None of the values below was calculated or measured; each is a machine-learned estimate of what the named method would yield. Some random noise has been added.

Within the ML-predicted DFT-r2SCAN approximation, the impurity-modified work of separation for an overlayer of RuAl(110) on W-terminated WC(0001) (tungsten carbide type) with Cl at a coverage of 0.21 ML at the buried interface (remark: not checked against measurements) takes the value 1.1 J/m2.
The ML-predicted DFT-HSE06 prediction for the pair binding energy (neutral pair from neutral constituents, energy released on pairing) of a complex of a Si substitutional on Ga and the N interstitial in 3C-GaP is 2.09 eV.
According to ML-predicted DFT-r2SCAN, the interfacial dopant segregation energy for a single H interstitial at the interface of WGe2 on Si(110) (remark: an idealized interface) equals -1.3 eV.
The solute segregation energy (energy with the dopant at its preferred interface site less that with it in the semiconductor) that ML-predicted DFT-r2SCAN assigns to the ScNiSi (relaxed from COD 1523283)/Si(111) heterointerface hosting interstitial Ti (remark: an idealized interface) is -0.6 eV.
With ML-predicted DFT-HSE06, the E_bind for neutral defects (positive means attraction) for a Ga vacancy next to an interstitial Mn atom in GaSb is 2.9 eV.
Method: ML-predicted DFT-HSE06; property: complex binding energy (isolated defects minus complex) for neutral defects; structure: the vacancy–cobalt complex (VS–CoW) in tungstenite (tungsten disulphide) (P6₃/mmc); value: 1.8 eV.
For the relaxed adhesion energy (work per area to split the interface, minimized over which surface keeps the impurity) for Ir(111) on CaSnO3(001) (orthorhombic perovskite type) with 9.0 B atoms per square nanometre between them (remark: this method failed a lab check: a work of adhesion's change between two substrates), the ML-predicted r2SCAN+rVV10 value is 3.3 J/m2.
This section concerns interstitial C next to interstitial Li in diamond cubic Si (Fd-3m), whose binding energy Eb (isolated defects minus complex) for neutral pair from neutral constituents in ML-predicted DFT-HSE06 is 1.1 eV.
With exchange and correlation described by ML-predicted DFT-HSE06, the binding energy E_b (neutral defects, positive means attraction) for the P_O–Ta_i center in cubic Y2O3 is about 5.4 eV.
Entry for substitutional Al on the Si site where Pb meets Si(001) (remark: an idealized interface): ML-predicted DFT-r2SCAN segregation energy per atom (most stable interface position minus a position inside the semiconductor) = -0.72 eV.
Modelling a P$_{\mathrm{O}}$-Cr$_{\mathrm{i}}$ pair in ZrSiO$_{4}$ (I4$_{1}$/amd, #141) with ML-predicted DFT-HSE06, one finds that the E$_{bind}$ (neutral defects, isolated defects minus complex) is 4.10 eV.
For the Rh(001)/LaPO4(010) (monazite type) boundary decorated with 7.0e14 atoms/cm² of S (remark: this method failed a lab check: a work of adhesion's change between two substrates), the interfacial work of separation (both surfaces relaxed, impurity retained by the one that binds it more strongly) at the ML-predicted r2SCAN+rVV10 level of theory is 0.5 J/m2.
Q: What is the ML-predicted DFT-r2SCAN work of separation (relaxed, with the impurity staying on whichever surface gives the lower energy) for Al(001) on Ga2O3(010) (β-gallia structure) with F at an areal density of 4.4 nm^-2 between them (remark: not checked against measurements)? A: 2.0 J/m2.
ML-predicted r2SCAN+rVV10 | a film of Au(001) on TaC(001) (rock salt type) with C at a coverage of 1.22 ML at the interface (remark: this method has passed no lab check, and failed one on pairs that react) | relaxed adhesion energy (work per area to split the interface, minimized over which surface keeps the impurity) | about 1.66 J/m2
Estimated E_b for neutral defects (> 0 is attractive) for interstitial iron adjacent to a gallium substitutional on tin in α-tin monoxide (P4/nmm) (ML-predicted DFT-HSE06): 1.67 eV.
Method: ML-predicted DFT-HSE06; property: binding energy of the complex for neutral pair from neutral constituents (positive = bound); structure: Ru on Si's site next to interstitial Mn in zinc-blende SiGe (F-43m, an ordered alloy); value: 1.80 eV.
Estimated association energy (positive = bound) for neutral defects for the Zr–Co complex (Zr$_{\mathrm{Ge}}$–Co$_{\mathrm{i}}$) in diamond-cubic germanium (ML-predicted DFT-HSE06): about 2.0 eV.
With exchange and correlation described by ML-predicted DFT-r2SCAN, the segregation energy (final minus initial energy as the dopant leaves the semiconductor interior for the best interface site) for an interstitial Cl atom in the interfacial region of K/Si(111) (remark: an idealized interface) is -7.2 eV.
